# A fitted model's guesses for materials that may not exist (not calculations)

We ran ML-r2SCAN+rVV10 with HSE06 band edges on a film of La(111) on GeO2(100) (rutile structure) and found that its n-type barrier height is -0.03 eV.
When Cu(001) on SrF2(111) (fluorite structure) is calculated with ML-r2SCAN+rVV10 with HSE06 band edges, the n-type barrier height is 3.39 eV.
When a film of Rh(111) on LaInO3(010) (orthorhombic perovskite structure) is calculated with ML-r2SCAN+rVV10 with HSE06 band edges, the n-type barrier height is 2.19 eV.
When Sb(0001) on Zr-ended CaZrO3(010) (orthorhombic perovskite structure) is calculated with ML-r2SCAN+rVV10 with HSE06 band edges, the n-type barrier height is 3.02 eV.
When Rh(001) on SiC(11−20) (4H structure) is calculated with ML-r2SCAN+rVV10 with HSE06 band edges, the n-type barrier height is 1.79 eV.
When Na(110) on LiYF4(112) (scheelite structure) is calculated with ML-r2SCAN+rVV10 with HSE06 band edges, the n-type barrier height is 2.21 eV.
When a film of W(110) on WO3(001) (monoclinic tungsten trioxide structure) is calculated with ML-r2SCAN+rVV10 with HSE06 band edges, the n-type barrier height is 0.04 eV.
When a film of Cr(110) on SnO2(101) (rutile structure) is calculated with ML-r2SCAN+rVV10 with HSE06 band edges, the n-type barrier height is -0.37 eV.
When a film of Rh(111) on MgO(110) (rock salt structure) is calculated with ML-r2SCAN+rVV10 with HSE06 band edges, the n-type barrier height is 3.37 eV.
When a film of Rh(111) on Ga2O3(010) (β-gallia structure) is calculated with ML-r2SCAN+rVV10 with HSE06 band edges, the n-type barrier height is 1.39 eV.
When Mo(110) on CaCO3(10−14) (calcite structure) is calculated with ML-r2SCAN+rVV10 with HSE06 band edges, the n-type barrier height is 3.02 eV.
When Mo(110) on CaF2(110) (fluorite structure) is calculated with ML-r2SCAN+rVV10 with HSE06 band edges, the n-type barrier height is 3.45 eV.
When a film of Ca(111) on ZnTiO3(0001) (ilmenite structure) is calculated with ML-r2SCAN+rVV10 with HSE06 band edges, the n-type barrier height is 0.66 eV.
We ran ML-r2SCAN+rVV10 with HSE06 band edges on a film of Al(001) on LiTaO3(11−20) (lithium niobate structure) and found that its n-type barrier height is 0.74 eV.
We ran ML-r2SCAN+rVV10 with HSE06 band edges on a film of Rh(111) on CaSnO3(001) (orthorhombic perovskite structure) and found that its n-type barrier height is 1.06 eV.
When Ga(010) on HfGeO4(001) (scheelite structure) is calculated with ML-r2SCAN+rVV10 with HSE06 band edges, the n-type barrier height is 1.71 eV.
We ran ML-r2SCAN+rVV10 with HSE06 band edges on a film of Ni(001) on BaSO4(100) (baryte structure) and found that its n-type barrier height is 3.23 eV.
We ran ML-r2SCAN+rVV10 with HSE06 band edges on Hf(0001) on BaF2(111) (fluorite structure) and found that its n-type barrier height is 2.03 eV.
When a film of Nb(110) on V2O5(001) (shcherbinaite structure) is calculated with ML-r2SCAN+rVV10 with HSE06 band edges, the n-type barrier height is 0.35 eV.
We ran ML-r2SCAN+rVV10 with HSE06 band edges on a film of Ni(001) on YAlO3(001) (orthorhombic perovskite structure) and found that its n-type barrier height is 3.47 eV.
We ran ML-r2SCAN+rVV10 with HSE06 band edges on a film of Be(0001) on Sn-terminated SrSnO3(010) (orthorhombic perovskite structure) and found that its n-type barrier height is 0.48 eV.
We ran ML-r2SCAN+rVV10 with HSE06 band edges on Re(0001) on HfSiO4(100) (zircon structure) and found that its n-type barrier height is 2.75 eV.
We ran ML-r2SCAN+rVV10 with HSE06 band edges on Ag(111) on ZnGa2O4(001) (spinel structure) and found that its n-type barrier height is 1.19 eV.
When a film of Ag(001) on Ga2O3(0001) (corundum structure) is calculated with ML-r2SCAN+rVV10 with HSE06 band edges, the n-type barrier height is 1.72 eV.
We ran ML-r2SCAN+rVV10 with HSE06 band edges on a film of Ni(001) on LaScO3(010) (orthorhombic perovskite structure) and found that its n-type barrier height is 3.09 eV.
We ran ML-r2SCAN+rVV10 with HSE06 band edges on Pb(111) on LaAlO3(10−10) (rhombohedral perovskite structure) and found that its n-type barrier height is 1.59 eV.
When a film of In(101) on BaO(001) (rock salt structure) is calculated with ML-r2SCAN+rVV10 with HSE06 band edges, the n-type barrier height is 0.90 eV.
When CoAl(110) on Si3N4(0001) (β-silicon nitride structure) is calculated with ML-r2SCAN+rVV10 with HSE06 band edges, the n-type barrier height is 3.83 eV.
When Pt(001) on CeO2(111) (fluorite structure) is calculated with ML-r2SCAN+rVV10 with HSE06 band edges, the n-type barrier height is 0.96 eV.
When TiN(001) on Al2SiO5(001) (andalusite structure) is calculated with ML-r2SCAN+rVV10 with HSE06 band edges, the n-type barrier height is 2.51 eV.
When a film of Cr(110) on Cu2O(111) (cuprite structure) is calculated with ML-r2SCAN+rVV10 with HSE06 band edges, the n-type barrier height is 0.83 eV.
We ran ML-r2SCAN+rVV10 with HSE06 band edges on a film of Zn(0001) on BeO(11−20) (wurtzite structure) and found that its n-type barrier height is 4.62 eV.